Output of a DFT surrogate for materials that may not exist (not calculations)

Co$_{3}$Al$_{2}$Cu (space group #123), (111) surface plane by ML-r²SCAN => surface energy per unit area 2.4 J/m2